Rough figures, taken from calculations and perturbed at random

monoclinic HfO2, Ti at a Hf site beside In replacing a Hf atom by approximate HSE06 => location of ε(-2/-3) above the valence band edge 5.06 eV
α-Al2O3, nearest-neighbour configuration of Ga on the Al sublattice and a single C atom replacing O by approximate HSE06 (remark: C_O–Ga_Al(+4) may not be converged) => thermodynamic charge transition level (+4/+3) from the valence band 1.18 eV